Machine-learning estimates, not calculations

estimated r2SCAN+rVV10 predicts that RuO2(101) with a LaCu2(0001) overlayer has a separation work of 3.5 J/m^2.